Estimates, from a fitted model

Columns: ML-estimated band gap [electron volts]; ML-estimated linear thermal expansion coefficient [10⁻⁶/K]; ML-estimated volume per atom [Å³]
RbHfCoTe3, 0.36 21.3 29.8
CrTe2ClO5, 2.42 12.8 15.87
Na6CdTe4, 2.42 25.7 31.4
BaH3C3O6.3S0.7, 4.10 21.5 11.48
Ge0.04P0.96, 1.23 11.5 21.6
AsGeKS5, 2.45 23.0 25.5
AgIn0.99Ga0.01P2Se6, 1.70 14.4 24.3
CdP0.7Se3I0.3, 2.23 13.6 26.8
RbCd4Al5Te12, 2.16 12.0 32.5
Na2Al8Se13, 3.40 13.3 25.1
Na4CaI6, 5.19 41.5 35.9
K3AgW2Se8, 1.72 25.7 29.0
Yb2FeCoO6, 1.88 9.3 10.80
Ca0.96Cu0.04O, 4.24 12.9 13.71
Sr3Ti2(GeO4)3, 3.28 8.8 12.90
NaSmGeTe4, 0.98 18.1 32.4
Al1.3Ga0.7HgTe4, 1.52 9.3 31.1
KRhSnS4 (P21), 1.50 18.2 24.0
RbTa0.8GeAs0.2S5 (P-1), 1.99 19.1 25.3
Rb2Ga3CsS6, 3.67 21.5 28.0
Li2SiS3, 4.18 13.5 19.31
Ca0.03Ho0.05Sc0.95CuO2, 3.95 5.4 13.00
Na5SbO5, 3.48 22.3 13.79
AlAgGeSe4, 2.22 9.1 24.6